| Formula | Space group | Method | r²SCAN orientation-averaged coefficient of linear thermal expansion at 300 K [×10⁻⁶ K⁻¹] |
|---|---|---|---|
| ThTe2 | P-62m | ML-r2SCAN, quasi-harmonic to first order | 14.3 |
| RbB$_{2}$C$_{12}$ | P6/m | ML-r2SCAN, quasi-harmonic to first order | 8.3 |